KNH2 (P21/m); ML-DD-r2SCANH with spin-orbit coupling; predicted energy gap: 5.61 eV
orthorhombic Ba7SeS5 (Cmcm); ML-HSE06; predicted energy gap: 0.00 eV
orthorhombic Ca3CrN4 (Pmn21); ML-HSEsol; predicted energy gap: 2.78 eV
tetragonal MgHgSn2P4 (I-42m); ML-HSE06; predicted energy gap: 1.15 eV
trigonal lithium hexafluorostannate (P-31m); ML-PBE0; predicted energy gap: 8.83 eV
monoclinic Na2CaHfTe4 (P2/m); ML-HSE06; predicted energy gap: 0.86 eV
rhombohedral indium trifluoride (R-3); ML-HSE06; predicted energy gap: 6.39 eV
rhombohedral La2Se (R-3m); ML-HSE06; predicted energy gap: 0.00 eV